Estimated by a model fitted to DFT

1. HfO2 (space group Pca21), Pd migration by the interstitial mechanism, polar orthorhombic, charge +3: ML-predicted DFT (r2SCAN) migration barrier 2.58 eV
2. 4H-silicon carbide (space group P6₃mc), defect pair of a substitutional Ga impurity at the Si site and a N interstitial: estimated hybrid DFT (HSE06) binding energy (positive if they attract) (Fermi level at mid-gap) 0.25 eV
3. gallium nitride, interstitial Cr diffusion, q = +2: surrogate hybrid DFT (HSE06) migration barrier 1.77 eV
4. rutile tin dioxide (space group P4₂/mnm), defect pair of a substitutional Hf impurity at the Sn site and a substitutional Ta impurity at the Sn site: surrogate hybrid DFT (HSE06) binding energy (positive if they attract) (Hf_Sn(0) + Ta_Sn(+1) → Hf_Sn–Ta_Sn(+1)) 0.16 eV
5. baddeleyite (zirconia), defect pair of a substitutional Ag impurity at the Zr site and a substitutional In impurity at the Zr site: ML-predicted hybrid DFT (HSE06) binding energy (positive if they attract) (Fermi level at the host's own trapped hole's level) 0.5 eV
6. bixbyite indium oxide, defect pair of a substitutional Se impurity at the O site and an O vacancy defect: ML-hybrid DFT (HSE06) (remark: shallow levels aren't counted) transition level above valence band (+4/+2) 0.72 eV
7. beta-Ga2O3 (space group C2/m), C on Ga's site next to Ti on Ga's site: ML-hybrid DFT (HSE06) binding energy (positive if they attract) (Fermi level at mid-gap) 0.07 eV
8. c-boron nitride, defect pair of a B vacancy defect and a Mn interstitial: surrogate hybrid DFT (HSE06) binding energy (positive if they attract) (Fermi level at mid-gap) 6.24 eV
9. diamond cubic Si (space group Fd-3m), Bi on Si's site next to interstitial Li: ML-hybrid DFT (HSE06) (remark: shallow levels aren't counted) transition level above valence band (+1/0) 0.94 eV